# Values estimated by a neural network for materials that may not exist

tetragonal BPt<sub>2</sub>ThAl (space group I-4m2); ML-r2SCAN; cohesive energy with SOC: 6.05 eV/atom
CaY8MgZn3Pt (space group Imm2); ML-r2SCAN; cohesive energy with SOC: 3.63 eV/atom
trigonal SbAsSe<sub>3</sub> (space group P3m1); ML-r2SCAN+rVV10; cohesive energy with SOC: 2.87 eV/atom
tetragonal CoRh<sub>3</sub>Ir<sub>12</sub> (space group P4/mmm); ML-r2SCAN; cohesive energy with SOC: 6.14 eV/atom
tetragonal Ca<sub>2</sub>Pd<sub>4</sub>AuSb<sub>3</sub> (space group P-4m2); ML-r2SCAN; cohesive energy with SOC: 3.88 eV/atom
tetragonal CsMg<sub>4</sub>Bi<sub>3</sub> (space group P4/mmm); ML-r2SCAN+rVV10; cohesive energy with SOC: 2.20 eV/atom
trigonal Mg<sub>3</sub>RuIr<sub>2</sub> (space group P-3m1); ML-r2SCAN; cohesive energy with SOC: 4.17 eV/atom
rhombohedral SiNH (space group R3m); ML-r2SCAN+rVV10; cohesive energy with SOC: 4.75 eV/atom
tetragonal La<sub>5</sub>PdSe<sub>4</sub> (space group I4/mmm); ML-r2SCAN+rVV10; cohesive energy with SOC: 5.54 eV/atom
hexagonal WRhP<sub>2</sub> (space group P6<sub>3</sub>/mmc); ML-r2SCAN; cohesive energy with SOC: 5.46 eV/atom
triclinic LaHgW<sub>2</sub>O<sub>8</sub> (space group P-1); ML-r2SCAN; cohesive energy with SOC: 5.96 eV/atom
orthorhombic Ba<sub>2</sub>Cu (space group Pnma); ML-r2SCAN; cohesive energy with SOC: 2.66 eV/atom
tetragonal IrZn<sub>5</sub> (space group I4/mcm); ML-r2SCAN; cohesive energy with SOC: 2.50 eV/atom
monoclinic Fe<sub>3</sub>PdBi<sub>8</sub> (space group P2/m); ML-r2SCAN; cohesive energy with SOC: 2.62 eV/atom
monoclinic Au<sub>3</sub>ZnSn (space group P2<sub>1</sub>/m); ML-r2SCAN; cohesive energy with SOC: 3.12 eV/atom
tetragonal Sc<sub>5</sub>Co<sub>4</sub>Zn (space group P4/mmm); ML-r2SCAN; cohesive energy with SOC: 4.32 eV/atom
Sc3Ag4Bi2Ge2 (space group Immm); ML-r2SCAN; cohesive energy with SOC: 3.49 eV/atom
Fr2Gd2Ge3Te7Pt3 (space group R-3); ML-r2SCAN; cohesive energy with SOC: 3.81 eV/atom
orthorhombic NaLiLa<sub>2</sub>Te<sub>4</sub> (space group Cmcm); ML-r2SCAN+rVV10; cohesive energy with SOC: 4.07 eV/atom
tetragonal WNbPt<sub>4</sub> (space group P4/mmm); ML-r2SCAN; cohesive energy with SOC: 6.26 eV/atom
monoclinic Zn<sub>34</sub>In<sub>3</sub>Ag<sub>4</sub>Ru<sub>18</sub>Rh<sub>2</sub> (space group Cm); ML-r2SCAN; cohesive energy with SOC: 3.17 eV/atom
MnNi5Ga6 (space group Cmmm); ML-r2SCAN; cohesive energy with SOC: 3.89 eV/atom
LiInSnF6 (space group P42nm); ML-r2SCAN; cohesive energy with SOC: 4.04 eV/atom
Ag8SnSb5 (space group I-4); ML-r2SCAN; cohesive energy with SOC: 2.68 eV/atom
LaIr2Ge4 (space group Pnma); ML-r2SCAN; cohesive energy with SOC: 5.20 eV/atom
orthorhombic Pd<sub>5</sub>NiSi<sub>2</sub> (space group Pbam); ML-r2SCAN; cohesive energy with SOC: 4.78 eV/atom
Er12Al7GaC4 (space group Imm2); ML-r2SCAN; cohesive energy with SOC: 5.07 eV/atom
tetragonal Rh<sub>4</sub>Pt<sub>5</sub>Cu (space group P4/mmm); ML-r2SCAN; cohesive energy with SOC: 5.11 eV/atom
CaZr3V2P (space group P4/n); ML-r2SCAN; cohesive energy with SOC: 4.90 eV/atom
MnNiRh2 (space group P4/mmm); ML-r2SCAN; cohesive energy with SOC: 4.78 eV/atom
Sr4AuIn3 (space group P4/mmm); ML-r2SCAN; cohesive energy with SOC: 2.76 eV/atom
Tb3Ga8 (space group C2/m); ML-r2SCAN; cohesive energy with SOC: 3.78 eV/atom